scandium metaphosphate (ScP3O9) (space group P2_1/c, #14)
functional: ML-hybrid DFT (HSE06)
electronic contribution to the dielectric constant: 2.46

SrSnS2 (space group Pnnm, #58)
functional: ML-r2SCAN+rVV10
isotopically pure average lattice thermal conductivity at room temperature (r2SCAN, BTE): 2.49 W/(m·K)

Sr2GaSbS5 (space group Pnma, #62)
functional: ML-hybrid DFT (HSE06)
predicted E_gap: 2.87 eV

BaMg2(PO4)2 (space group R-3), temperature: 300
functional: ML-DFT (r2SCAN)
isotopically pure average lattice thermal conductivity at room temperature (r2SCAN, BTE): 4.5 W/(m·K)

InAs1−xSbx (x = 0.125)/InxAl1−xP (x = 0.8125) grown on GaSb(001)
functional: ML-HSE06 + spin-orbit coupling
remark: this method failed a lab check
CBM of In0.8125Al0.1875P relative to InAs0.875Sb0.125: 0.66 eV

CdZnTe2(001) with an Y5Si3 overlayer
functional: ML-DFT (r2SCAN)
areal energy density of the interface: -0.76 J/m2

MgAs2 (space group I4_122, #98), C atom occupying an As lattice site
functional: ML-r2SCAN+rVV10 with HSE06 band edges
remark: further charges may be stable
(0/-1) acceptor level above the valence band: 0.52 eV

ZnAu2(CN)8·8H2O (space group P-1)
functional: ML-r2SCAN+rVV10
hole effective mass: 6.4 m0

Nb6C5(021)/BaHfN2(001) interface, lattice match 2
functional: ML-r2SCAN+rVV10 with HSE06 band edges
remark: this method failed a lab check
ΦBn: 0.37 eV

C7H11TiN5O7 (space group P-1, #2)
functional: ML-hybrid DFT (HSE06)
predicted E_gap: 3.74 eV

AlGe2N3 (space group I-42m)
functional: ML-DFT (r2SCAN)
ΔHf: -0.45 eV/atom

Hf15Zr6Sc3Cu2Au4 (space group Cmc21)
functional: ML-DFT (r2SCAN)
modulus of rigidity (G): 53 GPa

amorphous Ge10As23Te8Se59 (at.%)
functional: ML-r2SCAN+D3
remark: a learned potential made the glass
predicted electronic gap not counting tail states: 1.65 eV

NiSnF6 (space group R-3, #148)
functional: ML-PBEsol+U
electronic contribution to the dielectric constant: 2.36

Zn2Be7S8 (space group P-4m2, #115)
functional: ML-DFT (r2SCAN)
remark: without LO-TO splitting
top zone-centre optical mode: 676 cm-1

R-3m CuCrO2(1-102) on Fd-3m ZnFe2O4(100)
functional: ML-r2SCAN+rVV10 with HSE06 band edges
VBM of CuCrO2 relative to ZnFe2O4: 0.79 eV

(110)-oriented LiPo4Te3 surface (space group Pbam, #55)
functional: ML-RPBE
RPBE ΔE_ads(*S): 0.29 eV

LiP2 (space group Pnma, #62)
functional: ML-DFT (r2SCAN)
predicted E_gap: 0.98 eV

amorphous Al65Si35 oxynitride with 20% N
functional: ML-DFT (r2SCAN)
remark: a learned potential made the glass
predicted Eg (with band tails): 3.52 eV

InAs/Zn0.25Cd0.375Mg0.375S grown on InP(001)
functional: ML-HSE06 + spin-orbit coupling
remark: this method failed a lab check
VBM of InAs relative to Zn0.25Cd0.375Mg0.375S: 1.70 eV

Hg2Zn3S5 (space group Imm2, #44), Al atom occupying a Zn lattice site, Δμ at the growth limit of lowest defect ΔHf
functional: ML-r2SCAN+rVV10 with HSE06 band edges
remark: further charges may be stable
ΔHf (EF = E_VBM + Eg/2): -0.18 eV

copper metavanadate (CuV2O6) (space group C2/c, #15)
functional: ML-r2SCAN+U
modulus of rigidity (G): 24.0 GPa

UReAu (space group P-62m), neutral Re vacancy, Re-rich
functional: ML-DFT (r2SCAN)
formation enthalpy: 1.60 eV

(001)-oriented BeCdZn2P4 surface (space group P2_1, #4)
functional: ML-DFT (r2SCAN)
ionization energy: 4.68 eV